Estimates for ideal, clean interfaces

formula, method, remark, work of separation [J m⁻²]
PtIn2 (111) on NiSi2 (110), surrogate r2SCAN+rVV10, -, 1.43
Pb (111)/WC-terminated ζ-Fe2N-type W2C (110), surrogate r2SCAN+rVV10, "this method has passed no lab check, and failed one on pairs that react", 1.93
CsPbF3 (100) on Si (111), surrogate r2SCAN+rVV10, -, 1.15
Nb2Se3 (10-1) on LiZn (110), surrogate r2SCAN+rVV10, -, 1.13